Estimates, from a fitted model

For each compound: ML-estimated heat of formation [eV atom⁻¹]; ML-estimated thermal conductivity [W/(m K)]; ML-estimated modulus of rigidity [GPa]; ML-estimated Debye temperature [K]
ReSiAs₃Rh -0.35 4.2 74 323
H₁₃C₂N₇ -0.16 2.5 8 355
Nb-Ni compound Nb₈.₂₉Ni₄.₇₁ -0.15 13 73 370
CuH₁₂Sb₂ 0.24 2.6 7.3 223
iridium oxide IrO₅ -0.27 4.9 15 205
SrCuPt -0.52 53 34 223
Cs₂O₃Pd -1.15 1.4 13 175
B₁₃Re₂ -0.22 47 240 872